| Crystal | Method | Remark | Equilibrium contact angle [°] |
|---|---|---|---|
| CaF2(111) (fluorite structure) covered by Cr(110) | ML-r²SCAN+rVV10 | this method failed a lab check | 144 |
| Ti2N(110) (anti-rutile structure) covered by TiAl(101) | ML-r²SCAN+rVV10 | this method failed a lab check | 58 |
| Ta2C(01−11) (anti-CdI2 structure) covered by Ag(111) | ML-r²SCAN+rVV10 | this method failed a lab check | 10 |
| Mo2B(101) (CuAl2 structure) covered by Ni(001) | ML-r²SCAN+rVV10 | this method failed a lab check | 45 |
| S-terminated Ti2SC(0001) (211 MAX structure) covered by Pt(111) | ML-r²SCAN+rVV10 | this method failed a lab check | 93 |
| CuPd(110) on Pt2Si(101) (ThH2 structure) | ML-r²SCAN+rVV10 | this method failed a lab check | 57 |
| Ta2C(01−11) (anti-CdI2 structure) covered by Os(0001) | ML-r²SCAN+rVV10 | this method failed a lab check | 70 |
| CoSi(001) (FeSi structure) covered by Ca(001) | ML-r²SCAN+rVV10 | this method failed a lab check | 0 |
| MoC(10−11) (tungsten carbide structure) covered by Tl(0001) | ML-r²SCAN+rVV10 | this method failed a lab check | 0 |
| PtSi(210) (MnP structure) covered by AgMg(110) | ML-r²SCAN+rVV10 | this method failed a lab check | 14 |
| TiB(101) (FeB structure) covered by Sn(100) | ML-r²SCAN+rVV10 | this method failed a lab check | 0 |
| Sb(0001) on Mo2C(111) (ζ-Fe2N structure) | ML-r²SCAN+rVV10 | this method failed a lab check | 0 |
| Al-terminated AlB2(0001) (aluminium diboride structure) covered by Sc(0001) | ML-r²SCAN+rVV10 | this method failed a lab check | 0 |
| NiGe(011) (MnP structure) covered by Fe(110) | ML-r²SCAN+rVV10 | this method failed a lab check | 83 |
| Ti2N(101) (anti-rutile structure) covered by Sb(0001) | ML-r²SCAN+rVV10 | this method failed a lab check | 0 |
| Ta-terminated Ta2N(0001) (ε-Fe2N structure) covered by Bi(0001) | ML-r²SCAN+rVV10 | this method failed a lab check | 0 |
| IrSi(011) (MnP structure) covered by Re(0001) | ML-r²SCAN+rVV10 | this method failed a lab check | 72 |
| TiSi2(111) (C54 structure) covered by Rh(001) | ML-r²SCAN+rVV10 | this method failed a lab check | 48 |
| BP(110) (zinc blende structure) covered by Fe(110) | ML-r²SCAN+rVV10 | this method failed a lab check | 80 |
| Pb(111) on NbN(110) (rock salt structure) | ML-r²SCAN+rVV10 | this method failed a lab check | 0 |
| MgO(110) (rock salt structure) covered by CuAu(101) | ML-r²SCAN+rVV10 | this method failed a lab check | 85 |
| TiSi-terminated Ti5Si3(10−11) (Mn5Si3 structure) covered by Cd(0001) | ML-r²SCAN+rVV10 | this method failed a lab check | 0 |
| TiC(001) (rock salt structure) covered by Sn(100) | ML-r²SCAN+rVV10 | this method failed a lab check | 1 |
| K(110) on PbWO4(101) (scheelite structure) | ML-r²SCAN+rVV10 | this method failed a lab check | 8 |